Neural-network predictions:

With ML-r2SCAN+rVV10 with HSE06 band edges, we obtain for interstitial H in Cd3ZnTe4 (P-43m) (in the growth that favours it most) (remark: further charges may be stable) a formation energy with the Fermi level at midgap of 1.99 eV.

With ML-r2SCAN with HSE06 band edges, we obtain for Al replacing Sn in intermetallic ZrNiSn (#216) (Δμ at the growth limit of lowest defect ΔHf) (remark: further charges may be stable) a formation energy with the Fermi level at midgap of 0.63 eV.

Calculations on Ti on Ta's site in BiTaO4 (Pnna) with an ML model of the study of a defect (r2SCAN, against HSE06's band edges, with one trapped carrier's self-interaction removed) (remark: further charges may be stable) yield an E_f(defect) at EF = (EV + EC)/2 for the most favorable chemical potentials of 0.14 eV.

Calculations on an O vacancy defect in ZnSiO2(OH)2 (#13) (Δμ at the growth limit of lowest defect ΔHf) with ML-r2SCAN with HSE06 band edges (remark: further charges may be stable) yield a formation energy with the Fermi level at midgap of 2.26 eV.

With ML-r2SCAN+rVV10 with HSE06 band edges, we obtain for As on Te's site in Te (P3121) (in the growth that favours it most) (remark: further charges may be stable) a formation energy with the Fermi level at midgap of 0.22 eV.

With ML-r2SCAN with HSE06 band edges, we obtain for an O vacancy defect in YBi7Ge6O24 (#146) (Δμ at the growth limit of lowest defect ΔHf) (remark: further charges may be stable) a formation energy with the Fermi level at midgap of 1.02 eV.

With ML-r2SCAN+rVV10 with HSE06 band edges, we obtain for Mg replacing Hf in hafnium sulfide HfS2 (#166) (Δμ at the growth limit of lowest defect ΔHf) (remark: further charges may be stable) a formation energy with the Fermi level at midgap of 1.35 eV.

Calculations on Li replacing Zn in zinc gallium oxide ZnGa2O4 (#227) (Δμ at the growth limit of lowest defect ΔHf) with ML-r2SCAN with HSE06 band edges (remark: further charges may be stable) yield a formation energy with the Fermi level at midgap of 0.85 eV.

With ML-r2SCAN with HSE06 band edges, we obtain for Al replacing Ti in TiSiO4 (#216) (Δμ at the growth limit of lowest defect ΔHf) (remark: further charges may be stable) a formation energy with the Fermi level at midgap of 0.36 eV.

With an ML model of the study of a defect (r2SCAN, against HSE06's band edges), we obtain for a F interstitial in iron titanium germanide Fe2TiGe (#225) (remark: further charges may be stable) an E_f(defect) at EF = (EV + EC)/2 for the most favorable chemical potentials of 3.87 eV.

With ML-r2SCAN+rVV10 with HSE06 band edges, we obtain for Li on Ca's site in BaCa5Te6 (C2/m) (in the growth that favours it most) (remark: further charges may be stable) a formation energy with the Fermi level at midgap of 0.09 eV.

Calculations on a Ti vacancy defect in tin titanium oxide SnTiO3 (#99) (Δμ at the growth limit of lowest defect ΔHf) with ML-r2SCAN with HSE06 band edges (remark: further charges may be stable) yield a formation energy with the Fermi level at midgap of 0.78 eV.

With ML-r2SCAN with HSE06 band edges, we obtain for a vanadium vacancy defect in Rb3VO3Se (#11) (Δμ at the growth limit of lowest defect ΔHf) (remark: further charges may be stable) a formation energy with the Fermi level at midgap of 1.38 eV.

Calculations on interstitial Fe in iron lanthanum nitride FeLa7N8 (#8) with an ML model of the study of a defect (r2SCAN, against HSE06's band edges, with one trapped carrier's self-interaction removed) (remark: further charges may be stable) yield an E_f(defect) at EF = (EV + EC)/2 for the most favorable chemical potentials of 1.10 eV.

Calculations on a H interstitial in Ga3SbAs2 (#23) (Δμ at the growth limit of lowest defect ΔHf) with ML-r2SCAN+rVV10 with HSE06 band edges (remark: further charges may be stable) yield a formation energy with the Fermi level at midgap of 1.95 eV.

With ML-r2SCAN with HSE06 band edges, we obtain for a Pd vacancy defect in barium palladium sulfide BaPdS (#198) (Δμ at the growth limit of lowest defect ΔHf) (remark: further charges may be stable) a formation energy with the Fermi level at midgap of 0.29 eV.

With ML-r2SCAN with HSE06 band edges, we obtain for a C interstitial in low-pressure Mg3BN3 (Δμ at the growth limit of lowest defect ΔHf) (remark: further charges may be stable) a formation energy with the Fermi level at midgap of 3.49 eV.

Calculations on Sb on the Se site in Li2SbSe3 (#9) (Δμ at the growth limit of lowest defect ΔHf) with ML-r2SCAN with HSE06 band edges (remark: further charges may be stable) yield a formation energy with the Fermi level at midgap of 1.48 eV.

Calculations on Co replacing Hf in hafnium zirconium oxide Hf3ZrO8 (#121) (Δμ at the growth limit of lowest defect ΔHf) with ML-r2SCAN with HSE06 band edges (remark: further charges may be stable) yield a formation energy with the Fermi level at midgap of 0.27 eV.

With an ML model of the study of a defect (r2SCAN, against HSE06's band edges), we obtain for interstitial Al in PdSi64 (P-43m) (remark: further charges may be stable) an E_f(defect) at EF = (EV + EC)/2 for the most favorable chemical potentials of 2.81 eV.

Calculations on a N vacancy defect in SrSi7N10 (#7) (Δμ at the growth limit of lowest defect ΔHf) with ML-r2SCAN with HSE06 band edges (remark: further charges may be stable) yield a formation energy with the Fermi level at midgap of 2.34 eV.

Calculations on Tc replacing Ba in barium germanide Ba2Ge (#62) (Δμ at the growth limit of lowest defect ΔHf) with ML-r2SCAN with HSE06 band edges (remark: further charges may be stable) yield a formation energy with the Fermi level at midgap of 2.39 eV.

Calculations on interstitial O in Y2O2Te (#15) (Δμ at the growth limit of lowest defect ΔHf) with ML-r2SCAN with HSE06 band edges (remark: further charges may be stable) yield a formation energy with the Fermi level at midgap of 0.91 eV.

With ML-r2SCAN+rVV10 with HSE06 band edges, we obtain for Ge on the Te site in Cu2GeTeS2 (#9) (Δμ at the growth limit of lowest defect ΔHf) (remark: further charges may be stable) a formation energy with the Fermi level at midgap of 1.24 eV.

With ML-r2SCAN+rVV10 with HSE06 band edges, we obtain for F replacing Te in strontium telluride SrTe (#225) (Δμ at the growth limit of lowest defect ΔHf) (remark: further charges may be stable) a formation energy with the Fermi level at midgap of 0.43 eV.

With an ML model of the study of a defect (r2SCAN, against HSE06's band edges), we obtain for a B interstitial in Cd2GeAs4 (#62) (remark: further charges may be stable) an E_f(defect) at EF = (EV + EC)/2 for the most favorable chemical potentials of 3.11 eV.

With ML-r2SCAN with HSE06 band edges, we obtain for N replacing O in lithium indium oxide LiInO2 (#122) (Δμ at the growth limit of lowest defect ΔHf) (remark: further charges may be stable) a formation energy with the Fermi level at midgap of 3.04 eV.

With ML-r2SCAN with HSE06 band edges, we obtain for Mg on Ho's site in HoTaO4 (C2/c) (in the growth that favours it most) (remark: further charges may be stable) a formation energy with the Fermi level at midgap of 0.46 eV.

Calculations on a H interstitial in Mg2TeSe (#156) (Δμ at the growth limit of lowest defect ΔHf) with ML-r2SCAN+rVV10 with HSE06 band edges (remark: further charges may be stable) yield a formation energy with the Fermi level at midgap of 1.77 eV.

Calculations on Ba replacing Ca in calcium silver scandium sulfide CaAgScS3 (#11) (Δμ at the growth limit of lowest defect ΔHf) with ML-r2SCAN with HSE06 band edges (remark: further charges may be stable) yield a formation energy with the Fermi level at midgap of 0.28 eV.

With ML-r2SCAN with HSE06 band edges, we obtain for S vacancy in Li5Er5Se4S6 (R-3m) (in the growth that favours it most) (remark: further charges may be stable) a formation energy with the Fermi level at midgap of 0.34 eV.

With ML-r2SCAN with HSE06 band edges, we obtain for N on O's site in BiPO4 (P21/m) (in the growth that favours it most) (remark: further charges may be stable) a formation energy with the Fermi level at midgap of 1.68 eV.